Estimated by a model fitted to DFT

Compound  Theory  Remark  Work of separation [J m-2]
rhombohedral GaF3(10-14) on an orthorhombic Ba2ZnSb2(010) substrate  ML-estimated r²SCAN+rVV10  -  0.87
trigonal NiTe2(0001) on a cubic ScPtSb(100) substrate  ML-estimated r²SCAN+rVV10  this method failed a lab check: work of separation  1.03
rhombohedral Bi4Se3(0001) on an orthorhombic Co2Si(101) substrate  ML-estimated r²SCAN+rVV10  -  1.72
orthorhombic SrZrO3(001) on a spinel Mg2GeO4(110) substrate  ML-estimated r²SCAN+rVV10  -  3.1